Neural-network predictions for known or invented materials (not first-principles results).

Calculations on a film of Ag(001) on W₅Si₃(101) (W5Si3 type) with ML-r²SCAN+rVV10 (remark: this method failed a lab check) yield a work of separation of 2.50 J/m².